These calculated values have been blurred a little, so none is exact

{"formula": "hafnium(IV) oxide", "sg": "Pca2_1", "case": "Ta_Hf-C_O pair", "xc": "approximate hybrid DFT (HSE06)", "binding energy (positive if they attract) (C_O(+2) + Ta_Hf(+1) → C_O–Ta_Hf(+3)) [eV]": 0.47}
{"formula": "α-quartz silicon(IV) oxide", "sg": "P3_221", "case": "Vac_O-Al_Si pair", "xc": "approximate hybrid DFT (HSE06)", "binding energy (positive if they attract) (Al_Si(-1) + v_O(+2) → Al_Si–v_O(+1)) [eV]": 2.86}
{"formula": "HfZrO4", "sg": "Pc", "case": "La on Hf's site next to Mg on Hf's site, an ordered alloy", "xc": "approximate hybrid DFT (HSE06)", "remark": "the host may rearrange around Mg_Hf(+1); a lower state of Mg_Hf(+1) may be missing", "binding energy (positive if they attract) (La_Hf(-1) + Mg_Hf(+1) → La_Hf–Mg_Hf(0)) [eV]": 1.07}
{"formula": "theta-aluminum(III) oxide", "case": "Si_Al-N_O pair", "xc": "approximate hybrid DFT (HSE06)", "binding energy (positive if they attract) (N_O(-1) + Si_Al(+1) → N_O–Si_Al(0)) [eV]": 1.26}
{"formula": "β-trisilicon tetranitride", "case": "Vac_Si-Ti_Si pair", "xc": "approximate hybrid DFT (HSE06)", "remark": "Ti_Si–v_Si(0) can rearrange into a lower defect; the host may rearrange around Ti_Si–v_Si(0); Ti_Si–v_Si can rearrange into a lower defect; v_Si can rearrange into a lower defect", "binding energy (positive if they attract) (between neutral defects) [eV]": 1.02}
{"formula": "β-gallium sesquioxide", "sg": "C2/m", "case": "S_O-F_O pair", "xc": "approximate hybrid DFT (HSE06)", "remark": "the host may rearrange around F_O–S_O(+5); F_O–S_O(+5) may not be converged; S_O(+4) may not be converged; the host may rearrange around S_O(+4)", "binding energy (positive if they attract) (F_O(+1) + S_O(+4) → F_O–S_O(+5)) [eV]": -1.27}
{"formula": "baddeleyite (zirconium(IV) oxide)", "case": "H_i-F_i pair", "xc": "approximate hybrid DFT (HSE06)", "remark": "F_i–H_i can rearrange into a lower defect; the host may rearrange around F_i(0); F_i can rearrange into a lower defect", "binding energy (positive if they attract) (between neutral defects) [eV]": 4.52}
{"formula": "wurtzite aluminium nitride", "case": "Y_Al-Sc_Al pair", "xc": "approximate hybrid DFT (HSE06)", "binding energy (positive if they attract) (Sc_Al(0) + Y_Al(0) → Sc_Al–Y_Al(0)) [eV]": 0.07}
{"formula": "rhombohedral perovskite lanthanum aluminium oxide", "case": "Vac_La-Sr_La pair", "xc": "approximate hybrid DFT (HSE06)", "remark": "Sr_La–v_La(0) has rearranged away from the named sites; the host may rearrange around Sr_La–v_La(0)", "binding energy (positive if they attract) (between neutral defects) [eV]": 0.99}
{"formula": "α-gallium mononitride", "case": "Sn_Ga-As_N pair", "xc": "approximate hybrid DFT (HSE06)", "binding energy (positive if they attract) (Fermi level at the conduction band's bottom) [eV]": 0.13}